| crystal | space group | method | energy of formation [eV per atom] |
|---|---|---|---|
| tetragonal Er₃Ti₂AsSe₂S₄ | P4̄m2 | ML-r2SCAN+rVV10 | -1.9 |
| monoclinic PtAg₂ | C2/c | ML-r²SCAN | 0.0 |
| cubic Y₄Au₃ | I4̄3d | ML-r2SCAN+rVV10 | -0.8 |
| tetragonal PdGe₃As₄ | I4̄2m | ML-r2SCAN+rVV10 | 0.0 |